Surrogate-model predictions

{"formula": "β-Si3N4", "case": "substitutional P on the Si site with the Zr_Si substitutional defect as its nearest neighbour", "xc": "ML-predicted HSE06", "energy lowering upon pairing, P_Si(-1) + Zr_Si(-2) → P_Si–Zr_Si(-3) [eV]": 0.91}
{"formula": "bulk 2H-MoS2", "case": "Si_Mo-Ti_Mo pair", "xc": "surrogate HSE06", "remark": "shallow levels aren't counted", "location of ε(-1/-2) above the valence band edge [eV]": 0.59}
{"formula": "rutile TiO2", "case": "interstitial Fe atom and Nb at a site normally held by Ti side by side", "xc": "estimated HSE06", "binding energy (positive if they attract) (between neutral defects) [eV]": 0.11}
{"formula": "wurtzite ZnO", "case": "N substituting for O as a nearest neighbour of an interstitial Ni atom", "xc": "estimated HSE06", "neutral complex dissociation energy [eV]": 1.85}
{"formula": "wurtzite GaN", "sg": "P63mc", "case": "complex of Lu substituting for Ga and Na on the Ga sublattice at nearest-neighbour separation", "xc": "estimated HSE06", "defect-pair binding energy for Lu_Ga(0) + Na_Ga(0) → Lu_Ga–Na_Ga(0) [eV]": 0.15}
{"formula": "CaF2", "sg": "Fm-3m", "case": "vacancy-mediated hafnium diffusion, fluorite-type, on Ca's site, paired with a vacancy of Ca, charge 0", "xc": "ML-predicted HSE06", "long-range migration barrier [eV]": 2.84}
{"formula": "Ga2O3", "sg": "C2/m", "case": "Pd atom at an interstitial site in charge state +2, β-phase", "xc": "estimated r2SCAN", "rate-limiting migration barrier [eV]": 0.83}
{"formula": "zinc-blende GaP", "case": "single Li interstitial and one Ti atom in place of a host Ga atom side by side", "xc": "ML-predicted HSE06", "remark": "shallow levels aren't counted", "ε(+1/0) above the valence band maximum [eV]": 1.39}
{"formula": "ZrO2", "sg": "P42/nmc", "case": "Sn migration by the interstitial mechanism, tetragonal, charge +4", "xc": "surrogate r2SCAN", "migration barrier [eV]": 2.28}
{"formula": "tetragonal SrTiO3", "case": "nearest-neighbour configuration of the Cu_Sr substitutional defect and Ba on the Ti sublattice", "xc": "ML-predicted HSE06", "binding energy (positive if they attract) (Fermi level at the host's own trapped hole's level) [eV]": 0.92}
{"formula": "Y2O3", "sg": "Ia-3", "case": "+2 state of Co atom at an interstitial site, bixbyite", "xc": "estimated r2SCAN", "migration barrier [eV]": 1.11}
{"formula": "Hf0.5Zr0.5O2 in hafnia's polar orthorhombic form, with Hf and Zr in alternate (001) planes", "case": "B substituting for Zr paired with H at an interstitial site at nearest-neighbour distance", "xc": "ML-predicted HSE06", "pair binding energy at total charge -2 [eV]": 0.89}
{"formula": "InGaZnO4", "sg": "P2/m", "case": "Ta on Zn's site next to W on In's site, an ordered alloy", "xc": "ML-predicted HSE06", "charge-neutral pair binding energy [eV]": -0.13}
{"formula": "4H-SiC", "case": "hafnium substituting for carbon beside chlorine substituting for carbon", "xc": "ML-HSE06", "association energy for Cl_C(+2) + Hf_C(0) → Cl_C–Hf_C(+2) [eV]": 0.52}
{"formula": "BN", "sg": "F-43m", "case": "titanium substituting for boron next to a Zr_B substitution", "xc": "ML-HSE06", "binding energy (positive if they attract) (Ti_B(-1) + Zr_B(0) → Ti_B–Zr_B(-1)) [eV]": 1.76}
{"formula": "rhombohedral LaAlO3", "case": "Be_La-Na_La pair", "xc": "ML-predicted HSE06", "E_B (neutral) [eV]": 1.1}